ML estimates for known or invented materials (not first-principles results).

## silver molybdate (Fddd)
ML-r2SCAN results
E_f: -1.3 eV per atom

## amorphous As₂₅Ga₁₂Se₆₃
ML-r²SCAN+D3 results
remark: a learned potential made the glass
estimated band gap excluding tail states: 1.6 eV

## C₁₄H₂₀N₂O₂S (P2₁), oxygen hopping between interstitial positions, ion charge: -2, path: the easiest
ML-r²SCAN on a learned potential's paths results
migration energy: 0.7 eV

## sodium magnesium phosphate (P2₁/c), missing magnesium atom, in the growth that favours it most
ML-r²SCAN with HSE06 band edges results
remark: further charges may be stable
formation energy with the Fermi level at midgap: 1.0 eV

## amorphous B68La19Al13 oxide
ML-r²SCAN with HSE06's shift results
remark: a learned potential made the glass; this method failed a lab check
estimated Tauc band gap: 6.7 eV

## Be₄PoTe₃ (P-43m), potassium at an interstitial site
an ML model of the study of a defect (r²SCAN+rVV10, against HSE06's band edges) results
remark: further charges may be stable
mid-gap defect formation energy in the most favourable chemical-potential limit: 4.0 eV

## Ga₂CF (Pmmm)
ML-r2SCAN results
E_f: -0.8 eV per atom

## La₆BAs₃Te₂ (C2/m)
ML-r²SCAN+rVV10 results
shear modulus: 38 GPa

## amorphous Lu₀.₅₇Zr₀.₃₆Al₀.₀₇O₁.₆₈
ML-r²SCAN+rVV10 results
remark: a learned potential made the glass
mass density ρm: 7.5 g/cm3

## Zn₂Ag₃SbO₆ (P3₁12)
ML-r2SCAN results
static dielectric constant: 10

## amorphous Si59Sc41 oxide
ML-r²SCAN+rVV10 results
remark: a learned potential made the glass
energy of formation: -3.3 eV per atom

## (001)-oriented Cu₄Pd₃Ti₄ surface (Immm)
ML-RPBE results
adsorption energy of CH₃ calculated with the RPBE functional: 0.5 eV